Task: estimate the ML-r²SCAN result for Ba2Cu2Al (space group Immm, no. 71).
Answer: plasma frequency 3.39 eV

Q: What does ML-r²SCAN give for Ca3Pt2Si2 (space group Pbcm)?
A: The energy of formation is -0.97 eV per atom.

Task: estimate the ML-r2SCANh result for Y3In2Al3O12 (space group Ia-3d, no. 230).
Answer: electronic permittivity 3.48

Task: estimate the ML-HSE result for BaCuScTe3 (space group Cmcm).
Answer: energy of formation -1.39 eV per atom

Q: What does ML-GGA-PBEsol give for La9Zn4Ru9 (space group P6/mmm, no. 191)?
A: The resistivity at 300 K is 155 μΩ cm.

Task: estimate the ML-r²SCAN result for Mg2Ni6Si5 (space group Pm-3, no. 200).
Answer: bulk modulus 161 GPa

Task: estimate the ML-r2SCAN+rVV10 with HSE06 band edges result for FeCo(110)/CaSb2O6(10-12), lattice match 2 (remark: this method failed a lab check).
Answer: electron barrier 0.69 eV

Q: What does ML-r²SCAN give for Zr4As6RuPt7Rh8 (space group C2/m)?
A: The bulk modulus is 205 GPa.

Task: estimate the ML-r2SCAN+rVV10 with HSE06 band edges result for a Cu2CdSnTe4(101)/Sr2B2O5(001) heterostructure.
Answer: valence offset (film less substrate) 2.81 eV

Q: What does ML-r²SCAN give for YSi on CdS(000-1)?
A: The interface energy is -1.79 J/m².

Q: What does ML-r²SCAN give for Li3GaSiS5 (space group Pna2_1, no. 33)?
A: The electronic permittivity by r2SCAN is 4.21.

Task: estimate the ML-r2SCAN+rVV10 result for Hf(10-11) on top of body-centered cubic W(110) (remark: this method failed a lab check).
Answer: work of separation 5.03 J/m²

Task: estimate the ML-HSE result for TiB2O5 (space group P21/c).
Answer: predicted band gap 4.05 eV

Q: What does ML-HSE06 with spin–orbit coupling give for the GaAsSb (Sb content 81.25%)–In0.0625Al0.25Ga0.6875As0.4375Sb0.5625 heterointerface, (001) orientation, at the in-plane lattice constant of InP (remark: this method failed a lab check)?
A: The electron barrier from the first layer into the second is 0.01 eV.

Task: estimate the ML-r2SCAN+rVV10 result for PtP2(110) on top of AlGaAs2(001) [zincblende (100)], lattice match 3 (remark: this method failed a lab check).
Answer: work of separation 1.35 J/m²

Task: estimate the ML-r²SCAN result for Na2PtTe2 (space group Cmc2_1, no. 36).
Answer: energy of formation -0.80 eV per atom

Task: estimate the ML-r2SCAN+rVV10 with HSE06 band edges result for a SrY2O4(001)/NdOCl(001) heterostructure (remark: 4f levels left out).
Answer: valence offset (film less substrate) 0.80 eV

Task: estimate the ML-r2SCAN+rVV10 with HSE06 band edges result for Na(110) in contact with Si2N2O(010).
Answer: electron barrier 3.27 eV

Q: What does ML-r²SCAN give for a-Si0.54La0.4Mg0.06O1.74 (remark: a learned potential made the glass)?
A: The predicted gap with tail states is 4.55 eV.

Q: What does ML-r2SCAN+rVV10 give for P41212 SiO2(100) on I-42d CuGaS2(110) (remark: this method failed a lab check)?
A: The work of separation is 1.69 J/m².

Q: What does ML-r²SCAN give for YRh4Sb2 (space group I4/mcm, no. 140)?
A: The bulk modulus is 154 GPa.

Task: estimate the ML-r²SCAN result for Ba2Mg3Sn (space group R-3m).
Answer: bulk modulus 27.6 GPa

Q: What does ML-r2SCAN with HSE06 band edges give for NiAs2 on GaN(000-1) (remark: this method failed a lab check)?
A: The electron barrier is 1.42 eV.

Task: estimate the ML-HSE result for Mg3In2GaAs3Te3 (space group Pmn2_1, no. 31).
Answer: energy of formation -0.68 eV per atom

Task: estimate the ML-r²SCAN result for AlPt5Zn6 (space group P-31m, no. 162).
Answer: plasma frequency 6.49 eV

Task: estimate the ML-r²SCAN result for Ti4Fe3Co (space group Im-3m, no. 229).
Answer: plasma frequency 4.24 eV

Task: estimate the ML-r²SCAN result for Ca2Cu3AuZn4 (space group P-4m2, no. 115).
Answer: predicted band gap 0.00 eV

Q: What does ML-r2SCAN+rVV10 give for amorphous Ni90Zn10 oxynitride with 29% N (remark: a learned potential made the glass)?
A: The density is 5.84 g/cm³.

Q: What does ML-HSE give for PdTiMoO6 (space group C2/c, no. 15)?
A: The predicted band gap is 1.91 eV.

Task: estimate the ML model of a dielectric-dependent hybrid with spin–orbit coupling result for the Ba0.5Sr0.5Sn0.5Ti0.5O3–Sr0.5Pb0.5TiO3 heterointerface, (001) orientation, at the in-plane lattice constant of LaGaO3 (remark: this method failed a lab check).
Answer: electron barrier from the first layer into the second -1.33 eV

Q: What does ML-r²SCAN give for Na5LaO4 (space group C2/m, no. 12) (at a temperature of 300 K)?
A: The isotopically pure lattice thermal conductivity is 3.20 W/(m K).

Task: estimate the ML-r2SCAN with HSE06 band edges result for HfNi2Ga on In2AsP(110) (remark: this method failed a lab check).
Answer: electron barrier -0.18 eV